Source of all values: a machine-learned model estimating the named method's output, not calculations or measurements. Some random noise has been added.

In estimated r2SCAN, the interfacial work of separation (both surfaces relaxed, impurity retained by the one that binds it more strongly) associated with the Sn(100)-on-YB6(111) (calcium hexaboride structure) interface carrying H at 3.5 atoms per nm² (remark: not checked against measurements) is 0.5 J/m2.
Note that the estimated HSE06 defect-pair binding energy (all species neutral, positive for attraction) for vanadium at an interstitial site next to an extra Ru atom between lattice sites in Ge is about 1.4 eV.
[estimated r2SCAN] The dopant segregation energy (best interface site relative to the semiconductor interior, negative if the interface is preferred) for B on the Si sublattice at the boundary between SiGe3(001) and a film of amorphous Y0.8Ta0.2O1.7 (remark: an idealized interface; a learned potential made the glass) is about -0.33 eV.
At the estimated r2SCAN+rVV10 level, the relaxed adhesion energy (work per area to split the interface, minimized over which surface keeps the impurity) for anti-CdI2-type Ta2C(01-11) coated with Y(0001), with a sheet density of 7.2e14 Cl atoms per cm² at the boundary (remark: this method has passed no lab check, and failed one on pairs that react) is about 0.8 J/m².
In this work, the segregation energy (negative when the best interface site is more stable than a site inside the semiconductor) for an interstitial S atom sitting between the NiGe (MnP type) film and the Si(001) surface (remark: an idealized interface) at the estimated r2SCAN level is -3.6 eV.
